| Crystal | Symmetry | Case | Functional | Remark | Result |
|---|---|---|---|---|---|
| Zr7Te3 | P6_3mc | V_Te⁰, μ_Te at the Te-rich limit | ML-r2SCAN | - | formation energy E_f 3.69 eV |
| LaZn3(210) | Fm-3m | - | ML-r2SCAN | - | work function Φ 3.31 eV |
| Ni | P6/mmm | dilute Ga solute | ML-r2SCAN | - | enthalpy of dissolution of the solute from its elemental form -0.94 eV |
| Si5(HPO4)2(PO4)2·4H2O | C2/c | - | ML-r²SCAN+U | - | electron band mass 0.80 m_0 |
| amorphous Si0.9Ge0.1O2/GaN | - | - | ML-r²SCAN with hybrid band edges | a learned potential made the glass; this method failed a lab check | CBO (barrier for electrons) 3.43 eV |
| junction between CdSe0.3125Te0.6875 and MgSe0.25Te0.75 (substrate: MgTe(110)) | - | - | ML-HSE06 + SOC | this method failed a lab check | VBO (CdSe0.3125Te0.6875 − MgSe0.25Te0.75) 0.60 eV |
| γ-calcium orthogermanate | - | Os_Ca | ML-DD-RSH-CAM | further charges may be stable | transition level ε(+1/0) measured from the VBM 5.13 eV |
| Mo4PdB(210) | P4/mcc | - | ML-r2SCAN | - | E_surf 2.80 J/m^2 |